# Learned estimates of DFT results for known or invented materials (not first-principles results)

| compound | space group | functional | remark | result |
|---|---|---|---|---|
| monoclinic Co2Ge3O8 | C2/m, monoclinic | ML-PBEsol+U | without LO-TO splitting | top zone-centre optical mode 723 cm⁻¹ |
| Ge0.83As0.17 glass | - | ML-r2SCAN+rVV10 | a learned potential made the glass | Young's modulus (Y) 67 GPa |